These calculated values have been blurred a little, so none is exact

We ran approximate HSE06 on the first-neighbour pair formed by substitutional Mg on the Si site and B occupying one Si site in α-quartz SiO2 (remark: B_Si–Mg_Si(-3) may not be converged) and found that its stabilization energy of the pair in B_Si(-1) + Mg_Si(-2) → B_Si–Mg_Si(-3) is -2.12 eV.